Surrogate-model predictions

[ML-predicted r2SCAN+rVV10] LuPd (110)/SiC2N4 (110) (remark: this method failed a lab check: work of separation): W_sep = 0.9 J/m2
[ML-predicted r2SCAN+rVV10] P42/mnm Ti2N(210) on Fm-3m CrN(100) (remark: this method failed a lab check: work of separation): W_sep = 3.4 J/m2
[ML-predicted r2SCAN+rVV10] Cu3Sn (100)/PdHg (101): W_sep = 2.2 J/m2
[ML-predicted r2SCAN+rVV10] yttrium orthoferrite (001)/germanium selenide (001): W_sep = 0.7 J/m2
[ML-predicted r2SCAN+rVV10] ZrRh3 (110)/tantalum nitride (10-11) (P-62m): W_sep = 3.8 J/m2
[ML-predicted r2SCAN+rVV10] ThIr5 (0001)/HoTl (100): W_sep = 4.8 J/m2
[ML-predicted r2SCAN+rVV10] hafnium (0001)/zirconia (−111) (baddeleyite structure) stack (remark: this method failed a lab check: a work of adhesion's change between two substrates): W_sep = 2.4 J/m2
[ML-predicted r2SCAN+rVV10] tantalum ditelluride (20-1)/GST124 (0001) (remark: this method failed a lab check: work of separation): W_sep = 0.3 J/m2
[ML-predicted r2SCAN+rVV10] ZrW2 (110)/magnesium (0001): W_sep = 2.9 J/m2
[ML-predicted r2SCAN+rVV10] Fm-3m BaS(100) on P4/nmm NdOCl(001): W_sep = 0.3 J/m2
[ML-predicted r2SCAN+rVV10] VNi3 (001)/yttrium monoselenide (100): W_sep = 2.2 J/m2
[ML-predicted r2SCAN+rVV10] scandium diboride (11-20)/VRh3 (100): W_sep = 4.6 J/m2
[ML-predicted r2SCAN+rVV10] YNi2 (111)/TmAu (111): W_sep = 3.3 J/m2
[ML-predicted r2SCAN+rVV10] thallium (0001)/yttrium tantalate (010) (M′-fergusonite type) stack (remark: this method failed a lab check: a work of adhesion's change between two substrates): W_sep = 0.5 J/m2
[ML-predicted r2SCAN+rVV10] triiron aluminide (100)/molybdenum disilicide (101): W_sep = 4.2 J/m2
[ML-predicted r2SCAN+rVV10] Fd-3m ScNi2(111) on C2/m In2Si2O7(010) (remark: this method failed a lab check: work of separation): W_sep = 3.3 J/m2
[ML-predicted r2SCAN+rVV10] ditantalum nitride (0001)/TbMg (100): W_sep = 3.7 J/m2
[ML-predicted r2SCAN+rVV10] tungsten disilicide (001)/dinickel silicide (100): W_sep = 4.5 J/m2
[ML-predicted r2SCAN+rVV10] Ir3Si (101)/dicalcium stannide (100) (remark: this method failed a lab check: work of separation): W_sep = 2.5 J/m2
[ML-predicted r2SCAN+rVV10] I-42d CuInS2(110) on I-42d CuGaSe2(110): W_sep = 1.2 J/m2
[ML-predicted r2SCAN+rVV10] ScPd3 (111)/Cu3Sn (100): W_sep = 3.2 J/m2
[ML-predicted r2SCAN+rVV10] tantalum carbide (100)/tantalum monoboride (111): W_sep = 3.1 J/m2
[ML-predicted r2SCAN+rVV10] molybdenum diphosphide (111)/palladium (100): W_sep = 3.5 J/m2
[ML-predicted r2SCAN+rVV10] scandium (0001)/N-terminated tantalum nitride (11−21) (ε-TaN structure) stack (remark: this method has passed no lab check, and failed one on pairs that react): W_sep = 4.5 J/m2
[ML-predicted r2SCAN+rVV10] sodium selenide (111)/cobalt aluminate (100): W_sep = 0.9 J/m2
[ML-predicted r2SCAN+rVV10] Li(110) on B2O3(01−11) (trigonal boria structure) (remark: this method failed a lab check: a work of adhesion's change between two substrates): W_sep = 1 J/m2
[ML-predicted r2SCAN+rVV10] P63/mmc Hf(0001) on P-4m2 Ga2AsP(100) [zincblende (110)] (remark: this method failed a lab check: work of separation): W_sep = 2.9 J/m2
[ML-predicted r2SCAN+rVV10] Ir3Si4 (100)/FeAl3Si2 (100): W_sep = 3 J/m2
[ML-predicted r2SCAN+rVV10] Fm-3m Pt(111) on Pnna GeAsSe(001) (remark: this method failed a lab check: work of separation): W_sep = 1.4 J/m2
[ML-predicted r2SCAN+rVV10] rubidium sulfide (110)/LuNiSb (110): W_sep = 1 J/m2
[ML-predicted r2SCAN+rVV10] Co2MnSi (110)/SrAu2O4 (110) (remark: this method failed a lab check: work of separation): W_sep = 3 J/m2
[ML-predicted r2SCAN+rVV10] copper (001)/rhodium silicide (001) (FeSi type) stack (remark: this method has passed no lab check, and failed one on pairs that react): W_sep = 2.9 J/m2